Surrogate-model predictions

surrogate r2SCAN+rVV10 run on monoclinic MoO₂ (010)/hexagonal BeO (0001)A interface (remark: this method failed a lab check: work of separation) finished: ideal work of separation (W_sep) = 3.99 J m-2